Task: estimate the ML-r2SCAN with HSE06 band edges result for a S monovacancy (V_{S}) in La10S19 (P4_2/n, No. 86) (growth conditions most conducive to defect formation) (remark: further charges may be stable).
Answer: formation energy with the Fermi level at midgap 0.44 eV

Task: estimate the ML-r2SCAN+rVV10 result for Li11F12O2 (P-1, No. 2).
Answer: hole effective mass 15.6 mₑ

Task: estimate the ML-r2SCAN+U result for NiScPuO6 (P-31c, No. 163).
Answer: CBM effective mass 11.5 mₑ

Q: What does ML-r2SCAN with HSE06 band edges give for the ScB2/GaN (10-10) contact (remark: this method failed a lab check)?
A: The electron barrier height is 0.88 eV.

Task: estimate the ML-r2SCAN+rVV10 result for Ni7TeGa16S32 (Cm).
Answer: shear modulus G 23.7 GPa

Q: What does ML-r2SCAN+rVV10 give for the ZrN (100)–1L PbI2 interface?
A: The unrelaxed interfacial cleavage energy is 1.53 J/m^2.

Q: What does ML-r2SCAN+rVV10 give for HgTl4P4S (R3m, No. 160) (remark: without LO-TO splitting)?
A: The highest phonon wavenumber at q = 0 (without LO–TO splitting) is 379 1/cm.

Q: What does ML-r2SCAN+D4 give for the (011) surface plane of LaTeI (Pmmn, No. 59)?
A: The ionization energy is 6.00 eV.

Task: estimate the ML-r2SCAN+rVV10 with HSE06 band edges result for hexagonal CdSe (10-10) contacted by tetragonal YSi2 (103) (remark: this method failed a lab check).
Answer: electron barrier height 0.09 eV

Task: estimate the ML-DFT (r2SCAN) result for Ca2Ti8Si2GeB2 (P4mm, No. 99).
Answer: ω_p 2.33 eV

Q: What does ML-DFT (r2SCAN) give for Ba2InPd2 (P4/mbm, No. 127)?
A: The ω_p is 2.91 eV.

Task: estimate the ML-DFT (r2SCAN) result for the (110) surface of MgPt7 (Fm-3m).
Answer: E_surf 1.91 J/m^2

Task: estimate the ML-DFT (r2SCAN) result for the (0001) surface plane of Mn3GeF8 (R-3, No. 148).
Answer: ionization energy 5.82 eV

Q: What does ML-DFT (r2SCAN) give for OTa4WN6 (P3)?
A: The estimated VBM–CBM gap is 0.00 eV.

Q: What does ML-DFT (r2SCAN) give for amorphous Si0.51La0.42Sr0.07O1.21N0.34 (remark: a learned potential made the glass)?
A: The energy of formation per atom is -2.89 eV per atom.

Task: estimate the ML-r2SCAN+rVV10 result for the Ir (100)–1L WSSe (Se side down) interface.
Answer: unrelaxed interfacial cleavage energy 1.41 J/m^2